ML estimates for materials that may not exist (not calculations).

At the ML-r2SCAN with HSE06's shift level, amorphous As33Nb28Sn25Zn14 oxide (remark: a learned potential made the glass; this method failed a lab check) shows a predicted Tauc gap of 4.07 eV.
According to ML-r2SCAN with HSE06 band edges, Ba on Cu's site in BaCuF4 [I41/a] (remark: further charges may be stable) has a donor level (0/+) above Ev of 2.49 eV.
At the ML-r2SCAN level, CaTa11Si24 [C2] shows a predicted bandgap of 0.00 eV.
At the ML-r2SCAN and r2SCAN+rVV10 level, rhombohedral PtFr2I4F4 [R3, rhombohedral] shows a static dielectric constant κ of 8.0.
At the ML-r2SCAN with HSE06's shift level, a-Ga0.39In0.34W0.27O1.9 (remark: a learned potential made the glass; this method failed a lab check) shows a predicted Tauc gap of 3.91 eV.
At the ML-r2SCAN with HSE06 band edges level, the Ag3Sn/Si(111) interface (remark: this method failed a lab check) shows an n-type Schottky barrier height of 0.68 eV.
At the ML-r2SCAN level, the (111) surface of ZrRu2 [Fd-3m] shows a surface energy per unit area of 2.55 J m⁻².
At the ML-r2SCAN level, Li2AcAlS4 [P3121] shows an isotopically pure average lattice thermal conductivity at 300 K (r2SCAN, BTE) of 1.96 W/mK.
According to ML-r2SCAN+rVV10, bilayer Bi2Te3 (remark: this method failed a lab check) has a work of separation of 0.301 J m⁻².
At the ML-r2SCAN and HSE06 level, tetragonal PtGaSbO6 [P42nm, tetragonal] shows a clamped-ion dielectric permittivity ε(∞) of 4.95.
At the ML-r2SCAN with HSE06 band edges level, the IrSn/N-terminated diamond(001) interface (remark: this method failed a lab check) shows an n-type Schottky barrier height of 3.41 eV.
According to ML-HSE06 + SOC, an In0.0625Al0.9375As0.25Sb0.75/GaSb heterostructure on a (001) AlSb substrate (remark: this method failed a lab check) has a VBM of the first layer relative to the second layer of -0.50 eV.